Machine-learning estimates, not calculations

HfO2, diffusing Ag interstitials with charge +2, polar orthorhombic by ML-estimated r2SCAN -> migration barrier 1.71 eV